Please note that all values here are machine-learned estimates of the indicated method's results, not actual calculations or measurements. Some random noise has been added.

The value we adopt for the ML-predicted r²SCAN segregation energy (negative when the best interface site is more stable than a site inside the semiconductor) of the a-HfO$_2$/silicon (001) interface with the Ti_i defect (remark: an idealized interface; a learned potential made the glass) is -0.6 eV.
We report the ML-predicted r²SCAN energy of segregation (dopant at the optimal interface site minus dopant in the semiconductor) for the Ta_i defect at the interface that silicon (111) forms with dizirconium silicide (remark: an idealized interface) as -2.24 eV.
For interstitial Li at the titanium disilicide/SiGe (110) interface (remark: an idealized interface), the ML-predicted r²SCAN minimum segregation energy (interface minus semiconductor interior, at the most favourable site) is about -1.2 eV.
For the interfacial dopant segregation energy for one C atom in place of a host Si atom at the boundary between silicon (110) and a film of HfW$_2$ (remark: an idealized interface), the ML-predicted r²SCAN value is -1.7 eV.
